Surrogate-model predictions

- beta-Ga2O3 [C2/m], Mo on Ga's site next to interstitial Fe: ML-DFT-HSE06 pairing energy for Mo_Ga⁺ + Fe_i⁺ → (Mo_Ga-Fe_i)²⁺ (> 0 is attractive) -0.39 eV
- ordered Hf0.5Zr0.5O2 [Pc, no. 7], Be_Hf–V_Zr, alloy with ordered site occupancy: ML-DFT-HSE06 pairing energy for Be_Hf⁰ + V_Zr⁰ → (Be_Hf-V_Zr)⁰ (> 0 is attractive) 1.71 eV